At the ML-DFT (r2SCAN) level, Sc8In3Pd6Au in P4/mmm, tetragonal shows a plasma frequency of 4.47 eV.